Estimates for ideal, clean interfaces

Q: What does estimated r2SCAN+rVV10 give for a MgB₂ (0001)/ErMg (110) junction?
A: The work of separation (WoS) is 4.37 J/m2.

Task: estimate the estimated r2SCAN+rVV10 result for a ZrTe (10-10)/InI (111) junction (remark: this method failed a lab check: work of separation).
Answer: work of separation (WoS) 0.28 J/m2